Surrogate-model predictions

| Compound | Method | Remark | Work of separation [J/m²] |
|---|---|---|---|
| Ga(010) on Bi2O3(010) (bismite structure) | ML-r2SCAN+rVV10 | this method failed a lab check: a work of adhesion's change between two substrates | 0.88 |
| TbZn (110) [Pm-3m] covered by chrome carbide (001) [Pnma] | ML-r2SCAN+rVV10 | - | 3.48 |
| Pca21 HfO2(100) on I-42d CuBS2(101) | ML-r2SCAN+rVV10 | - | 0.94 |
| osmium (0001) on top of X1 oxyorthosilicate-type lanthanum oxyorthosilicate (−101) | ML-r2SCAN+rVV10 | this method failed a lab check: a work of adhesion's change between two substrates | 1.33 |
| lead telluride (110) [Fm-3m] covered by molybdenum ditelluride (001) [P2_1/m] | ML-r2SCAN+rVV10 | this method failed a lab check: work of separation | 0.38 |
| indium (001) [I4/mmm] covered by copper diselenide (010) [Pnnm] | ML-r2SCAN+rVV10 | - | 0.9 |
| tin (110) [I4_1/amd] covered by SrPd2 (111) [Fd-3m] | ML-r2SCAN+rVV10 | - | 2.09 |
| Mo3Ge (111) [Pm-3n] covered by LaPd3 (111) [Pm-3m] | ML-r2SCAN+rVV10 | - | 2.93 |
| rhodium(III) oxide (001) [Pbcn] covered by tellurium trioxide (01-12) [R-3c] | ML-r2SCAN+rVV10 | - | 2.38 |
| CuPd (110) on top of N-terminated ε-Fe2N-type ditantalum nitride (−12−11) | ML-r2SCAN+rVV10 | this method has passed no lab check, and failed one on pairs that react | 3.37 |
| Cmcm HfGe2(010) on Pm-3m ScAl3(100) | ML-r2SCAN+rVV10 | - | 2.48 |
| Fm-3m LaTe(100) on Pnnm OsSb2(101) | ML-r2SCAN+rVV10 | this method failed a lab check: work of separation | 1.82 |
| lead (111) on top of thortveitite-type scandium disilicate (110) | ML-r2SCAN+rVV10 | this method failed a lab check: a work of adhesion's change between two substrates | 0.36 |
| hafnium (0001) on top of Mg-terminated aluminium diboride-type magnesium diboride (0001) | ML-r2SCAN+rVV10 | this method has passed no lab check, and failed one on pairs that react | 2.7 |
| Ni2In3 (01-11) [P-3m1] covered by Ti4O5 (001) [I4/m] | ML-r2SCAN+rVV10 | - | 1.49 |
| CaZn2P2 (0001) [P-3m1] covered by MnIr (110) [P4/mmm] | ML-r2SCAN+rVV10 | this method failed a lab check: work of separation | 2.53 |
| strontium fluoride (111) [Fm-3m] covered by scandium vanadate (100) [I4_1/amd] | ML-r2SCAN+rVV10 | - | 0.83 |
| molybdenum monocarbide (10-10) [P-6m2] covered by indium (001) [I4/mmm] | ML-r2SCAN+rVV10 | - | 1.89 |
| Hf3Te2 (001) [I4/mmm] covered by dimolybdenum boride (101) [I4/mcm] | ML-r2SCAN+rVV10 | - | 1.5 |
| CuAl (11-2) [C2/m] covered by TiW (110) [Fd-3m] [bcc (110)] | ML-r2SCAN+rVV10 | - | 3.89 |
| gallium arsenide (111)B [F-43m] covered by vanadium aluminum carbide (0001) [P6_3/mmc] | ML-r2SCAN+rVV10 | this method failed a lab check: work of separation | 3.46 |
| beryllium selenide (111)A [F-43m] covered by titanium monosilicide (001) [Pnma] | ML-r2SCAN+rVV10 | this method failed a lab check: work of separation | 1.21 |
| Ni3Sn4 (100) [C2/m] covered by vanadium aluminum carbide (0001) [P6_3/mmc] | ML-r2SCAN+rVV10 | - | 3.82 |
| AuSn (0001) [P6_3/mmc] covered by molybdenum (100) [Im-3m] | ML-r2SCAN+rVV10 | - | 3.41 |